Compound  Space group  Functional  Bulk resistivity at room temperature [μΩ-cm]
Ni₈B₃  R3̄m  ML-PBEsol + spin-orbit coupling  23.7